Within ML-r2SCAN0, Rb2SiF6 (P-3m1) is found to have a high-frequency dielectric constant of 1.98.

Within ML-r²SCAN, KIO2F2 (Pca21) is found to have a high-frequency dielectric constant of 2.54.

Within ML-r2SCANh, SrB2Se4 (Cc) is found to have a high-frequency dielectric constant of 5.18.

OB (P213) was studied in ML-HSE, where its high-frequency dielectric constant equals 2.76.

Na6MgCd8Al8P16 (P1) was studied in ML-r²SCAN, where its electronic dielectric permittivity εel (r2SCAN meta-GGA) equals 7.88.

TlCuMoSe2S2 (P-1) was studied in ML-r²SCAN, where its electronic dielectric permittivity εel (r2SCAN meta-GGA) equals 8.7.

Within ML-r²SCAN, Hg2CdCo2S5 (P31m) is found to have a high-frequency dielectric constant of 9.2.

Mn7HgC32O32 (R3) was studied in ML-r²SCAN, where its electronic dielectric permittivity εel (r2SCAN meta-GGA) equals 2.71.

V2ZnF12 (P-1) was studied in ML-HSE, where its high-frequency dielectric constant equals 2.56.

Al2Si2O7 (P-1) was studied in ML-r²SCAN, where its high-frequency dielectric constant equals 2.85.

Within ML-HSE, Ni2S3O8 (C2/c) is found to have a high-frequency dielectric constant of 3.06.

Within ML-r²SCAN, RuHfNa3O6 (R-3c) is found to have an electronic dielectric permittivity εel (r2SCAN meta-GGA) of 4.66.

Ga2SeO2 (I41md) was studied in ML-r2SCANh, where its high-frequency dielectric constant equals 4.05.

Within ML-HSE, SnMg2GeP4 (Pc) is found to have a high-frequency dielectric constant of 7.83.

C22F14 (P21/c) was studied in ML-r2SCAN and HSE06, where its high-frequency dielectric constant equals 2.98.

Within ML-HSE, Zn3SeSO9 (C2221) is found to have a high-frequency dielectric constant of 2.83.